## Mo(110) on MoSi2(110) (molybdenum disilicide structure)
ML-r²SCAN+rVV10 results
remark: this method failed a lab check
reversible work per unit area to separate the interface into two free surfaces: 4.92 J/m^2

## Zr(0001)–MoO2(100) (tugarinovite type) interface
ML-r²SCAN+rVV10 results
remark: this method failed a lab check
reversible work per unit area to separate the interface into two free surfaces: 3.73 J/m^2

## Pt3Sn(111)–YVO4(100) (zircon type) interface
ML-r²SCAN+rVV10 results
remark: this method failed a lab check
reversible work per unit area to separate the interface into two free surfaces: 0.69 J/m^2

## Y(0001) on B-ended W2B(001) (CuAl2 structure)
ML-r²SCAN+rVV10 results
remark: this method failed a lab check
reversible work per unit area to separate the interface into two free surfaces: 3.62 J/m^2

## Pd(111) on TaN(10−11) (ε-TaN structure)
ML-r²SCAN+rVV10 results
remark: this method failed a lab check
reversible work per unit area to separate the interface into two free surfaces: 3.66 J/m^2

## Na(110) on TeO2(101) (paratellurite structure)
ML-r²SCAN+rVV10 results
remark: this method failed a lab check
reversible work per unit area to separate the interface into two free surfaces: 1.52 J/m^2

## Au(001)–Pd2Si(10−11) (Fe2P type) interface
ML-r²SCAN+rVV10 results
remark: this method failed a lab check
reversible work per unit area to separate the interface into two free surfaces: 2.43 J/m^2

## Au(111)–B-terminated AlB2(0001) (aluminium diboride type) interface
ML-r²SCAN+rVV10 results
remark: this method failed a lab check
reversible work per unit area to separate the interface into two free surfaces: 2.29 J/m^2

## Au(111)–Sr-terminated SrVO3(001) (cubic perovskite type) interface
ML-r²SCAN+rVV10 results
remark: this method failed a lab check
reversible work per unit area to separate the interface into two free surfaces: 1.22 J/m^2

## CuAu(101)–SrMoO4(112) (scheelite type) interface
ML-r²SCAN+rVV10 results
remark: this method failed a lab check
reversible work per unit area to separate the interface into two free surfaces: 0.62 J/m^2

## CuPd(110)–Ga-terminated Ti2GaC(0001) (211 MAX type) interface
ML-r²SCAN+rVV10 results
remark: this method failed a lab check
reversible work per unit area to separate the interface into two free surfaces: 3.59 J/m^2

## Sr(111)–Ti-terminated Ti3SiC2(0001) (312 MAX type) interface
ML-r²SCAN+rVV10 results
remark: this method failed a lab check
reversible work per unit area to separate the interface into two free surfaces: 1.96 J/m^2

## Co(0001) on ZrC(110) (rock salt structure)
ML-r²SCAN+rVV10 results
remark: this method failed a lab check
reversible work per unit area to separate the interface into two free surfaces: 4.13 J/m^2

## Au(001) on BaSO4(001) (baryte structure)
ML-r²SCAN+rVV10 results
remark: this method failed a lab check
reversible work per unit area to separate the interface into two free surfaces: 0.44 J/m^2

## Ni(111)–BiOCl(001) (matlockite type) interface
ML-r²SCAN+rVV10 results
remark: this method failed a lab check
reversible work per unit area to separate the interface into two free surfaces: 0.52 J/m^2

## Mg(0001)–TaN-terminated TaN(10−11) (tungsten carbide structure) interface
ML-r²SCAN+rVV10 results
remark: this method failed a lab check
reversible work per unit area to separate the interface into two free surfaces: 2.07 J/m^2